Formula	Space group	Case	Functional	Result
Nb2Ni6Rh intermetallic	P-3m1, No. 164	-	ML-r2SCAN	formation energy with spin-orbit coupling -0.2 eV/atom
LaF3GaGe	P6/mmm	-	ML-r2SCAN	least unscreened plasma energy over polarisations 0.5 eV
Sr2CuTe2P3	P63/mmc, No. 194	-	ML-r2SCAN	vibrational free energy (200 K) 1 meV/atom
NaNiP3O9	P-6c2, No. 188	-	ML-r²SCAN+U and HSE06	largest longitudinal e 0.1 C/m²
lutetium gallium oxide LuGa3O6	Cc, No. 9	-	ML-r2SCAN	predicted least direct gap 3.2 eV
ZnAu2Sn2Bi2	C2/m	-	ML-r2SCAN	sunlight absorbed by an opaque piece 26 %
TlYbSe2	R-3m	-	ML-r2SCAN	elastic constant (C11) 75 GPa
Rb3CeAc2Se6	C2/m	-	ML-HSE06	predicted least direct gap 3.3 eV
Sc2Ni4Pd2B	P4/mmm	-	ML-r2SCAN	daylight through a 10 nm film 18 %
BaAu2ZnGa intermetallic	P21/m, No. 11	-	ML-r2SCAN	permittivity at 633 nm (ε1) -9
germanium selenide	Cmcm, No. 63	-	ML-r²SCAN+rVV10 shifted to the HSE06 gap	refractive index at 589 nm 5.0
Hf4Ta4Ni4Te5Se15	I-4	-	ML-r²SCAN+rVV10	states at Fermi level 0.22 per eV per atom
Sc2ZnPdCu2Al3	I4/mmm, No. 139	-	ML-r2SCAN	rms Fermi velocity 5.4 ×10⁵ m/s
ZnBCr4S8	F-43m, No. 216	-	ML-r2SCAN	isochoric specific heat at 298 K 0.56 J/(g K)
MgAl2GeP4	Pmn21, No. 31	(120)-oriented surface, from the bulk band edges	ML-HSE06	electron affinity 3.6 eV
sodium tin lead bromide Na2SnPbBr6	R3, No. 146	-	ML-r²SCAN+rVV10	electron density of states mass 3 m_e
Ca2Ge2Ga3	C2/m, No. 12	-	ML-r2SCAN	longitudinal sound speed 4.6 km/s
calcium lead fluoride Ca2PbF6	P-31m, No. 162	at a temperature of 300 K	ML-r²SCAN+rVV10	median lifetime (heat carriers) 1.7 ps
LaScTaIr2	I-4m2	-	ML-r2SCAN	largest spin moment within a sphere 0.2 μB
Ga3AlP4	I-42m	-	ML-r2SCAN	hole polaron mass 0.5 m_e
Na2Zn2Si8O19	C2	(001) surface, from the bulk band edges	ML-HSE06	electron affinity 2.0 eV
Zn2(SO3)F2	Pnma	-	ML-HSE06	reflectance below the gap 0.063
scandium niobium carbide ScNb3C3	I4132, No. 214	neutral C vacancy	ML-r2SCAN	change of the net moment by a vacancy 0.00 μB
RhTe2F	Cm, No. 8	-	ML-r²SCAN+rVV10	formation energy with spin-orbit coupling -0.8 eV/atom
titanium chromium arsenide TiCr2As	P4/nmm, No. 129	-	ML-r2SCAN	volume 15 Å³ per atom
AgAu2Zn intermetallic	P4/mmm, No. 123	-	ML-r2SCAN	wavelength (dip in reflectance) 446 nm
germanium disulfide	I-42d, No. 122	-	ML-r²SCAN+rVV10	density 3.2 g/cm³
zinc manganese sulfide Zn3MnS4	I-42m, No. 121	-	ML-r2SCAN	zero point energy 39 meV/atom
BaRe2O8	P-3m1	-	ML-r²SCAN+rVV10	density 5.3 g/cm³
Ba4SnPd7Pt8 intermetallic	R-3m, No. 166	-	ML-r2SCAN	hydrostatic bulk modulus 123 GPa
Ta2MoPd4Ru3Au10	Pbam, No. 55	-	ML-r2SCAN	magnetic moment 0.00 μB per atom
Ba6La8Te4S3N4	R-3m	-	ML-r²SCAN+rVV10	reflectance (650 nm) 17 %